lanthanum phosphate (001) covered by indium (101) / ML-r²SCAN+rVV10 with HSE06 band edges / φ$_{Bn}$: 2.8 eV
yttrium disilicate (110) covered by iron (110) / ML-r²SCAN+rVV10 with HSE06 band edges / φ$_{Bn}$: 2.2 eV
lead tungstate (101) covered by chromium (110) / ML-r²SCAN+rVV10 with HSE06 band edges / φ$_{Bn}$: 1.3 eV
Ti-terminated calcium titanate (010) covered by gallium (010) / ML-r²SCAN+rVV10 with HSE06 band edges / φ$_{Bn}$: 0.4 eV
yttrium tantalate ($\bar{1}$11) covered by aluminum (111) / ML-r²SCAN+rVV10 with HSE06 band edges / φ$_{Bn}$: 1.2 eV
vanadium pentoxide (001) covered by gold (001) / ML-r²SCAN+rVV10 with HSE06 band edges / φ$_{Bn}$: 0.6 eV
copper aluminum oxide (01$\bar{1}$2) covered by platinum (001) / ML-r²SCAN+rVV10 with HSE06 band edges / φ$_{Bn}$: 2.2 eV
Rh(111) on Ca-ended CaSnO3(010) (orthorhombic perovskite structure) / ML-r²SCAN+rVV10 with HSE06 band edges / φ$_{Bn}$: 0.9 eV
magnesium carbonate (10$\bar{1}$4) covered by rhodium (111) / ML-r²SCAN+rVV10 with HSE06 band edges / φ$_{Bn}$: 3.0 eV
calcium zirconate (001) covered by lead (111) / ML-r²SCAN+rVV10 with HSE06 band edges / φ$_{Bn}$: 1.9 eV
Cd(0001) on KMgF3(110) (cubic perovskite structure) / ML-r²SCAN+rVV10 with HSE06 band edges / φ$_{Bn}$: 3.1 eV
V(110) on LaInO3(010) (orthorhombic perovskite structure) / ML-r²SCAN+rVV10 with HSE06 band edges / φ$_{Bn}$: 0.9 eV
Y(0001) on Pb-ended PbTiO3(100) (tetragonal perovskite structure) / ML-r²SCAN+rVV10 with HSE06 band edges / φ$_{Bn}$: 0.5 eV
yttrium fluoride (010) covered by platinum (001) / ML-r²SCAN+rVV10 with HSE06 band edges / φ$_{Bn}$: 4.8 eV
Au(111) on SrO-ended SrTiO3(001) (cubic perovskite structure) / ML-r²SCAN+rVV10 with HSE06 band edges / φ$_{Bn}$: 2.3 eV
SrO-terminated strontium titanate (001) covered by tungsten (110) / ML-r²SCAN+rVV10 with HSE06 band edges / φ$_{Bn}$: 0.1 eV
Al3Sc(111) on HfO2(110) (polar orthorhombic hafnia structure) / ML-r²SCAN+rVV10 with HSE06 band edges / φ$_{Bn}$: 2.0 eV
scandium disilicate (110) covered by lead (111) / ML-r²SCAN+rVV10 with HSE06 band edges / φ$_{Bn}$: 1.7 eV
magnesium tungstate (010) covered by nickel monoaluminide (110) / ML-r²SCAN+rVV10 with HSE06 band edges / φ$_{Bn}$: 0.6 eV
corundum-type alumina (11$\bar{2}$0) covered by strontium (111) / ML-r²SCAN+rVV10 with HSE06 band edges / φ$_{Bn}$: 2.3 eV
BaO-terminated barium stannate (001) covered by rhenium (0001) / ML-r²SCAN+rVV10 with HSE06 band edges / φ$_{Bn}$: -0.5 eV
disilicon dinitride oxide (110) covered by iridium (111) / ML-r²SCAN+rVV10 with HSE06 band edges / φ$_{Bn}$: 4.6 eV
Cr(110) on SiC(11−20) (4H structure) / ML-r²SCAN+rVV10 with HSE06 band edges / φ$_{Bn}$: 1.3 eV
lead fluoride (111) covered by rhodium (001) / ML-r²SCAN+rVV10 with HSE06 band edges / φ$_{Bn}$: 2.8 eV